# Learned estimates of DFT results for materials that may not exist (not first-principles results)

When Y8Mg5Cd3Se6S14(1-11) surface (space group P-1, triclinic) is calculated with ML-RPBE, the adsorption energy of CO by RPBE is -0.44 eV.
We ran ML-r2SCAN on the (10-11) surface of Pd2As (space group P-62m) and found that its adsorption energy of H by r2SCAN is -0.20 eV.
We ran an ML model of the study of adsorption in HSE06+D4 (starting from r²SCAN's structures) on the (100) surface of Ba6VP3O16 (space group P-4m2) and found that its adsorption energy of NH3 by HSE06+D4 is -1.24 eV.
When GdScGa2O6(010) surface (space group Pmc21, orthorhombic) is calculated with an ML model of the study of adsorption in HSE06+D4 (starting from r²SCAN's structures), the adsorption energy of H by HSE06+D4 is 0.03 eV.
When K3YSb2Te6(20-1) surface (space group C2/m, monoclinic) is calculated with ML-RPBE, the adsorption energy of H by RPBE is 1.01 eV.
When LaTm2Sn3Ge6S6(11-3) surface (space group C2/m, monoclinic) is calculated with an ML model of the study of adsorption in HSE06+D4 (starting from r²SCAN+rVV10's structures), the adsorption energy of S by HSE06+D4 is -0.86 eV.
When ZrNiAs2(101) surface (space group P4/nmm, tetragonal) is calculated with ML-r2SCAN, the adsorption energy of HCOO by r2SCAN is -2.43 eV.
We ran ML-r2SCAN on the (110) surface of AlGe4 (space group Pmm2) and found that its adsorption energy of S by r2SCAN is -1.13 eV.